Machine-learning estimates, not calculations

Compound  Symmetry  Case  Theory  Remark  Result
Cu2O  Pn-3m  S migration by the interstitial mechanism, cuprite, charge +2  ML-predicted r²SCAN  -  migration barrier 0.74 eV
magnesium monoxide  -  La–vacancy defect pair (La<sub>Mg</sub>–V<sub>Mg</sub>)  ML-HSE06  -  binding energy (positive if they attract) (Fermi level at mid-gap) 1.21 eV
baddeleyite-type hafnium(IV) oxide  -  B–N defect pair (B<sub>Hf</sub>–N<sub>O</sub>)  estimated HSE06  -  binding energy (positive if they attract) (B_Hf(-1) + N_O(+4) → B_Hf–N_O(+3)) 3.96 eV
silicon(IV) oxide  P3<sub>2</sub>21, trigonal  H<sub>i</sub> diffusion, α-quartz, singly positive  surrogate r²SCAN  -  migration barrier 0.48 eV
C  Fd-3m  N on C's site next to Si on C's site  surrogate HSE06  -  binding energy (positive if they attract) (N_C(-1) + Si_C(0) → N_C–Si_C(-1)) 1.3 eV
α-beryllium monoxide  -  Hf–Mg defect pair (Hf<sub>Be</sub>–Mg<sub>Be</sub>)  ML-estimated HSE06  -  binding energy (positive if they attract) (between neutral defects) 0.73 eV
cubic boron monoarsenide  F-43m, cubic  Si–N defect pair (Si<sub>As</sub>–N<sub>i</sub>)  ML-predicted HSE06  -  binding energy (positive if they attract) (Si_As(-1) + N_i(-1) → Si_As–N_i(-2)) -0.35 eV
sinoite (disilicon dinitride oxide)  -  In–Co defect pair (In<sub>Si</sub>–Co<sub>i</sub>)  ML-HSE06  shallow levels aren't counted  transition level above valence band (+1/0) 1.97 eV
aluminium arsenide  -  Ga–Si defect pair (Ga<sub>As</sub>–Si<sub>Al</sub>)  ML-estimated HSE06  -  binding energy (positive if they attract) (Fermi level at mid-gap) 0.88 eV
ordered Hf<sub>0.5</sub>Zr<sub>0.5</sub>O<sub>2</sub>  Pc, monoclinic  Ag–H defect pair (Ag<sub>Hf</sub>–H<sub>i</sub>), ordered alloy  ML-estimated HSE06  shallow levels aren't counted  transition level above valence band (-2/-4) 4.52 eV
zinc monoxide  -  C–Sn defect pair (C<sub>O</sub>–Sn<sub>Zn</sub>)  ML-HSE06  -  binding energy (positive if they attract) (between neutral defects) 2.46 eV
α-aluminum(III) oxide  -  Ga–N defect pair (Ga<sub>Al</sub>–N<sub>O</sub>)  ML-HSE06  shallow levels aren't counted  transition level above valence band (+3/+1) 1.05 eV